Estimated by a model fitted to DFT

tetragonal dititanium nitride (110) on top of tetragonal niobium arsenide (101) by ML-r2SCAN+rVV10 -> work of interfacial separation 3.84 J/m²
cubic SrPd2(111) on top of hexagonal trititanium aluminide (10-10) by ML-r2SCAN+rVV10 -> work of interfacial separation 2.62 J/m²
trigonal platinum diselenide (0001) on top of orthorhombic Ba3P4(010) by ML-r2SCAN+rVV10 (remark: this method failed a lab check: work of separation) -> work of interfacial separation 0.63 J/m²
orthorhombic thorium diselenide (100) on top of cubic potassium oxide (110) by ML-r2SCAN+rVV10 -> work of interfacial separation 0.45 J/m²